Rough figures, taken from calculations and perturbed at random

Task: estimate the approximate HSE06 result for a single N atom replacing O and P at a site normally held by Ge side by side in quartz-type GeO2.
Answer: stabilization energy of the pair in N_O(+1) + P_Ge(+1) → N_O–P_Ge(+2) -1.36 eV

Q: What does approximate HSE06 give for a complex of a phosphorus atom occupying a silicon site and a vacant oxygen site in α-quartz SiO2 (remark: P_Si–v_O(+3) may not be converged)?
A: The binding energy (attraction positive) for P_Si(+1) + v_O(+2) → P_Si–v_O(+3) is -2.45 eV.

Task: estimate the approximate HSE06 result for the first-neighbour pair formed by one Cl atom in place of a host C atom and an interstitial O atom in 4H-SiC.
Answer: pair binding energy for a Fermi level at the conduction band's bottom 1.53 eV

Task: estimate the approximate HSE06 result for substitutional N on the O site immediately neighbouring the Ta_Hf substitutional defect in polar orthorhombic HfO2 (remark: the host may rearrange around N_O–Ta_Hf(+6); N_O–Ta_Hf(+6) may not be converged; the host may rearrange around N_O(+7); N_O(+7) may not be converged).
Answer: equilibrium binding energy at the host's own trapped hole's level -0.31 eV

Task: estimate the approximate HSE06 result for P on N's site next to P on N's site in alpha-GaN.
Answer: charge-neutral pair binding energy -0.14 eV

Task: estimate the approximate HSE06 result for Sn on Ga's site next to W on In's site in crystalline InGaZnO4, with Ga and Zn ordered in rows (remark: Sn_Ga–W_In(+4) can rearrange into a lower defect; Sn_Ga–W_In(+4) may not be converged; W_In(+3) may not be converged).
Answer: pair binding energy at total charge +4 -0.78 eV

Q: What does approximate HSE06 give for the H interstitial with a single W atom replacing Hf as its nearest neighbour in Hf0.5Zr0.5O2 in hafnia's polar orthorhombic form, with Hf and Zr in alternate (001) planes?
A: The neutral binding energy is 2.05 eV.

Task: estimate the approximate HSE06 result for the nearest-neighbour configuration of Ga occupying one Al site and substitutional Ga on the Al site in theta-Al2O3.
Answer: binding energy (positive if they attract) (Ga_Al(0) + Ga_Al(0) → Ga_Al–Ga_Al(0)) 0.54 eV

Task: estimate the approximate HSE06 result for the F_O-Zn_In complex in bixbyite In2O3 [Ia-3].
Answer: binding energy with the Fermi level at the conduction band's bottom 0.73 eV

Task: estimate the approximate HSE06 result for Sn substituting for Si next to Te on the Si site in diamond cubic Si [Fd-3m].
Answer: defect-pair binding energy for Sn_Si(0) + Te_Si(+1) → Sn_Si–Te_Si(+1) -0.09 eV

Q: What does approximate HSE06 give for the Se_S-V_Mo pair in bulk 2H-MoS2 (remark: Se_S–v_Mo(-3) may not be converged; v_Mo(-3) may not be converged)?
A: The binding energy associated with Se_S(0) + v_Mo(-3) → Se_S–v_Mo(-3) is 0.29 eV.

Q: What does approximate HSE06 give for one Al atom in place of a host Si atom in the first coordination shell of a single C atom replacing N in β-Si3N4?
A: The binding energy (attraction positive) for Al_Si(-1) + C_N(0) → Al_Si–C_N(-1) is -0.55 eV.

Task: estimate the approximate HSE06 result for the nearest-neighbour configuration of one B atom in place of a host Si atom and one Si atom in place of a host Hf atom in HfSiO4 [I41/amd].
Answer: binding energy (positive if they attract) (B_Si(-1) + Si_Hf(-2) → B_Si–Si_Hf(-3)) -0.07 eV